Machine-learning estimates, not calculations

- monoclinic HfO$_{2}$, complex of Ba at the Hf position and La at the Hf position: ML-HSE06 (remark: shallow levels aren't counted) transition level above valence band (+1/0) 0.48 eV